- PuRb<sub>2</sub>S<sub>3</sub> in C2/m, No. 12: ML-r2SCAN+rVV10 electron band mass 12.9 m_0
- As<sub>2</sub>RaSe in P-42<sub>1</sub>m, No. 113: ML-r2SCAN+rVV10 electron band mass 0.44 m_0
- GeI<sub>6</sub>Sn<sub>2</sub> in Fdd2, No. 43: ML-r2SCAN+rVV10 electron band mass 0.47 m_0
- Mg<sub>3</sub>STe<sub>2</sub> in P-3m1, No. 164: ML-r2SCAN+rVV10 electron band mass 0.30 m_0
- RbTl2I3 in P-3m1: ML-r2SCAN meta-GGA electron band mass 0.42 m_0
- tetragonal inverse spinel magnesium orthostannate: ML-r2SCAN meta-GGA electron band mass 0.35 m_0
- gallium monoxide in Imma, No. 74: ML-r2SCAN+rVV10 electron band mass 0.29 m_0
- C10H8N2O4Zn in P-1: ML-r2SCAN+U electron band mass 7.5 m_0
- Mn<sub>2</sub>S<sub>4</sub>SnZn in I-42m, No. 121: ML-r2SCAN+rVV10, without spin-orbit coupling, over all directions electron band mass 0.81 m_0
- InK<sub>6</sub>P<sub>3</sub> in Ima2, No. 46: ML-r2SCAN+rVV10 electron band mass 0.248 m_0
- BaB<sub>2</sub>O(OH)<sub>6</sub>·2H<sub>2</sub>O in P-1, No. 2: ML-r2SCAN+rVV10 electron band mass 0.53 m_0
- K<sub>2</sub>O<sub>3</sub>Se in P-3m1, No. 164: ML-r2SCAN+rVV10 electron band mass 1.73 m_0
- gadolinium metaborate in Pca2<sub>1</sub>, No. 29: ML-r2SCAN meta-GGA electron band mass 40 m_0
- INa<sub>2</sub>ORb in P4/mmm, No. 123: ML-r2SCAN+rVV10 electron band mass 0.31 m_0
- Cd<sub>2</sub>STe in P-4m2, No. 115: ML-r2SCAN+rVV10 electron band mass 0.123 m_0
- Lu<sub>2</sub>SSe<sub>2</sub> in Immm, No. 71: ML-r2SCAN meta-GGA electron band mass 0.39 m_0
- Li3V2(PO4)3 in P21/c: ML-r2SCAN+U electron band mass 26.5 m_0
- B<sub>2</sub>Ba<sub>2</sub>CdS<sub>6</sub> in C2/m, No. 12: ML-r2SCAN meta-GGA electron band mass 0.77 m_0
- BaS<sub>2</sub>Sn in Amm2, No. 38: ML-r2SCAN+rVV10, without spin-orbit coupling, over all directions electron band mass 0.33 m_0
- O<sub>7</sub>Ra<sub>2</sub>V<sub>2</sub> in P-1, No. 2: ML-r2SCAN meta-GGA electron band mass 18.7 m_0
- LaYCo2O6 in Pmc21: ML-r2SCAN+U electron band mass 1.04 m_0
- Ba8CoGeP3Au3 in P-1: ML-r2SCAN+rVV10 electron band mass 1.08 m_0
- Cr<sub>4</sub>PdS<sub>8</sub>Si in F-43m, No. 216: ML-r2SCAN meta-GGA electron band mass 0.86 m_0
- O<sub>2</sub>Rb<sub>3</sub>S<sub>2</sub>V in Fmm2, No. 42: ML-r2SCAN+rVV10 electron band mass 2.73 m_0